{"formula": "AgGaCr₄Te₈", "sg": "F-43m, no. 216", "xc": "ML-r2SCAN+rVV10", "elastic anisotropy (universal index)": 0.147}
{"formula": "CaPd₄Pt", "sg": "Cmmm, no. 65", "xc": "ML-r²SCAN", "elastic anisotropy (universal index)": 0.284}